Machine-learning estimates for known or invented materials (not simulated directly)

According to ML-r2SCAN+U, V2SnNiO7 (space group Cmc21, No. 36) (remark: without LO-TO splitting) has an ω_max(Γ) of 898 cm-1. At the ML-DFT (r2SCAN) level, La3LuCdS7 (space group P63) (remark: without LO-TO splitting) shows an ω_max(Γ) of 336 cm-1. At the ML-DFT (r2SCAN) level, Ba3Lu2WO9 (space group P-3m1) (remark: without LO-TO splitting) shows an ω_max(Γ) of 834 cm-1. According to ML-DFT (r2SCAN), Co24Zn3V36Al14 (space group I-43m, No. 217) (remark: without LO-TO splitting) has an ω_max(Γ) of 413 cm-1. At the ML-r2SCAN+rVV10 level, Mg5Sr3Te8 (space group R-3m, No. 166) (remark: without LO-TO splitting) shows an ω_max(Γ) of 240 cm-1. According to ML-DFT (r2SCAN), ZnSc3O (space group Pm-3m, No. 221) (remark: without LO-TO splitting) has an ω_max(Γ) of 454 cm-1. According to ML-r2SCANh, MoNb2SrO9 (space group P-1, No. 2) (remark: without LO-TO splitting) has an ω_max(Γ) of 983 cm-1. At the ML-hybrid DFT (HSE06) level, Rb2SbH5 (space group Cmcm) (remark: without LO-TO splitting) shows an ω_max(Γ) of 2056 cm-1.